Neural-network predictions for possibly hypothetical materials (not calculations)

tetragonal AlInAs2(100) [zincblende (110)] on a cubic PbS(100) substrate, lattice match 2
functional: ML-r2SCAN+rVV10 with HSE06 band edges
valence offset (film less substrate): 0.08 eV

cubic SrCl2(110) on a tetragonal InGaP2(112) [zincblende (110)] substrate
functional: ML-r2SCAN+rVV10 with HSE06 band edges
valence offset (film less substrate): -3.15 eV

L-Mg2NF(001) on a cubic Ge(110) substrate
functional: ML-r2SCAN+rVV10 with HSE06 band edges
valence offset (film less substrate): -1.95 eV

NaCl-type NaI(100) on a hexagonal InN(10-10) substrate
functional: ML-r2SCAN+rVV10 with HSE06 band edges
valence offset (film less substrate): -0.86 eV

Fm-3m RbH(100) on Fddd RuAl2(111)
functional: ML-r2SCAN+rVV10 with HSE06 band edges
valence offset (film less substrate): -3.28 eV

SnSe(100) (Pnma) on a cubic InP(111)A substrate, lattice match 3
functional: ML-r2SCAN+rVV10 with HSE06 band edges
valence offset (film less substrate): 0.14 eV

defect chalcopyrite ZnAl2Se4(100) on a tetragonal Cu2ZnGeSe4(001) substrate
functional: ML-r2SCAN+rVV10 with HSE06 band edges
valence offset (film less substrate): -2.60 eV

rhombohedral Th3N4(01-15) on a hexagonal MoTe2(0001) substrate
functional: ML-r2SCAN+rVV10 with HSE06 band edges
valence offset (film less substrate): 0.57 eV

rhombohedral TlSbTe2(10-14) on a monoclinic Ba2ZnO3(001) substrate
functional: ML-r2SCAN+rVV10 with HSE06 band edges
valence offset (film less substrate): 2.35 eV

tetragonal YPO4(100) on a cubic Rb2SnCl6(111) substrate
functional: ML-r2SCAN+rVV10 with HSE06 band edges
valence offset (film less substrate): 0.04 eV

trigonal BaMg2Sb2(0001) on a rhombohedral LaAlO3(01-12) substrate
functional: ML-r2SCAN+rVV10 with HSE06 band edges
valence offset (film less substrate): 2.87 eV

R-3m B6P(0001) on Fddd Ag2SeO4(001)
functional: ML-r2SCAN+rVV10 with HSE06 band edges
valence offset (film less substrate): 0.27 eV